HfNi2Si2 on top of AlGaAs2(110) by ML-r²SCAN with HSE06 band edges (remark: this method failed a lab check) -> n-type SBH 0.87 eV
Ni5Ga3 on top of ZnTe(110) by ML-r²SCAN with HSE06 band edges (remark: this method failed a lab check) -> n-type SBH 1.07 eV
TiAl2 on top of 6H-SiC(000-1) by ML-r²SCAN with HSE06 band edges (remark: this method failed a lab check) -> n-type SBH 1.39 eV
Sc3In on top of InP(001) by ML-r²SCAN with HSE06 band edges (remark: this method failed a lab check) -> n-type SBH 0.09 eV
ZrAs on top of AlGaN2(10-10) by ML-r²SCAN with HSE06 band edges (remark: this method failed a lab check) -> n-type SBH 1.50 eV
Nb2AlC on top of Si(001) by ML-r²SCAN with HSE06 band edges (remark: this method failed a lab check) -> n-type SBH 0.29 eV
Zr2Rh on top of InP(110) by ML-r²SCAN with HSE06 band edges (remark: this method failed a lab check) -> n-type SBH 0.28 eV
Ti3Pt5 on top of ZnSe(110) by ML-r²SCAN with HSE06 band edges (remark: this method failed a lab check) -> n-type SBH 0.84 eV
ZrNi2Ga on Si(001) by ML-r²SCAN with HSE06 band edges (remark: this method failed a lab check) -> n-type SBH 0.35 eV
Ta2AlC on top of AlGaSb2(001) by ML-r²SCAN with HSE06 band edges (remark: this method failed a lab check) -> n-type SBH 0.35 eV
TiS on Si(111) by ML-r²SCAN with HSE06 band edges (remark: this method failed a lab check) -> n-type SBH 0.32 eV
ZrH on H-terminated diamond(001) by ML-r²SCAN with HSE06 band edges (remark: this method failed a lab check) -> n-type SBH 4.65 eV
YS on top of Si(110), with interfacial Pt by ML-r²SCAN with HSE06 band edges (remark: this method failed a lab check) -> n-type SBH 0.71 eV
Na on top of AlGaN2(000-1) by ML-r²SCAN with HSE06 band edges (remark: this method failed a lab check) -> n-type SBH 3.15 eV
ZrB12 on Si(111), with segregated P by ML-r²SCAN with HSE06 band edges (remark: this method failed a lab check) -> n-type SBH 0.28 eV
Pt3Sn on top of Si(110), with interfacial Al by ML-r²SCAN with HSE06 band edges (remark: this method failed a lab check) -> n-type SBH 0.67 eV
V2Ga5 on top of SiGe(110) by ML-r²SCAN with HSE06 band edges (remark: this method failed a lab check) -> n-type SBH 0.71 eV
TiPt3 on top of Ga2AsSb(110) by ML-r²SCAN with HSE06 band edges (remark: this method failed a lab check) -> n-type SBH 0.13 eV
Sc3Si5 on top of O-terminated diamond(110) by ML-r²SCAN with HSE06 band edges (remark: this method failed a lab check) -> n-type SBH 2.98 eV
La2Ni3 on top of O-terminated diamond(001) by ML-r²SCAN with HSE06 band edges (remark: this method failed a lab check) -> n-type SBH 3.86 eV
PtSb on top of Ga2AsSb(001) by ML-r²SCAN with HSE06 band edges (remark: this method failed a lab check) -> n-type SBH 0.22 eV
ErH2 on top of Ga2AsSb(001) by ML-r²SCAN with HSE06 band edges (remark: this method failed a lab check; 4f levels left out) -> n-type SBH -0.12 eV
MoIr3 on top of AlN(10-10) by ML-r²SCAN with HSE06 band edges (remark: this method failed a lab check) -> n-type SBH 3.06 eV
HfRh on GaN(000-1) by ML-r²SCAN with HSE06 band edges (remark: this method failed a lab check) -> n-type SBH 0.75 eV
BaGe6 on top of AlN(0001) by ML-r²SCAN with HSE06 band edges (remark: this method failed a lab check) -> n-type SBH 1.64 eV
AuIn2 on top of 6H-SiC(0001) by ML-r²SCAN with HSE06 band edges (remark: this method failed a lab check) -> n-type SBH 1.12 eV
Au2Ga on top of Si(111) by ML-r²SCAN with HSE06 band edges (remark: this method failed a lab check) -> n-type SBH 0.77 eV
RhSn on top of Si(111), with interfacial Zn by ML-r²SCAN with HSE06 band edges (remark: this method failed a lab check) -> n-type SBH 0.63 eV
ZrOs on top of BAs(001) by ML-r²SCAN with HSE06 band edges (remark: this method failed a lab check) -> n-type SBH 1.07 eV
ZrIr2 on top of InP(110) by ML-r²SCAN with HSE06 band edges (remark: this method failed a lab check) -> n-type SBH 0.23 eV
V5Si3 on ZnO(0001) by ML-r²SCAN with HSE06 band edges (remark: this method failed a lab check) -> n-type SBH -0.67 eV
HfGa2 on top of AlN(0001) by ML-r²SCAN with HSE06 band edges (remark: this method failed a lab check) -> n-type SBH 2.49 eV